Neither calculated nor measured, every value below is a machine-learned model's estimate of what the named method would find. Some random noise has been added.

Property: solute segregation energy (energy with the dopant at its preferred interface site less that with it in the semiconductor); system: an extra Ni atom between lattice sites sitting between the Ti3Ga film and the Si(111) surface (remark: an idealized interface); ML-predicted r2SCAN value: -1.16 eV.
The segregation energy (best interface site versus semiconductor bulk, negative values favour pile-up) obtained with ML-predicted r2SCAN for Mg on a host lattice site located at the Si(110)/V3Ge boundary (remark: an idealized interface) is -3.0 eV.
The ML-predicted r2SCAN+rVV10 data give the relaxed work of separation (impurity left on the energetically preferred surface) for the Au(001)/scheelite-type LiYF4(112) stack with 11.4 B atoms per square nanometre between the layers (remark: this method failed a lab check: a work of adhesion's change between two substrates) as 0.2 J/m2.
Note on the first-neighbour pair formed by the Ta interstitial and substitutional Se on the O site in hafnon, HfSiO4: binding energy (separated minus paired, all defects neutral) with ML-predicted HSE06 is 0.55 eV.
Within the ML-predicted r2SCAN+rVV10 approximation, the relaxed work of adhesion for SrO-ended SrTiO3(001) (cubic perovskite structure) covered first with 1.1e15 atoms/cm² of Cl and then with Ni(001) (remark: this method failed a lab check: a work of adhesion's change between two substrates) takes the value 0.90 J/m2.
For reference, the ML-predicted r2SCAN work of separation (relaxed separated slabs minus the joined interface, per unit area, with the impurity on its preferred side) for Ag(111) on Ti-ended Ti2SC(0001) (211 MAX structure) with H at 3/4 monolayer coverage between them (remark: not checked against measurements) is 1.2 J/m2.
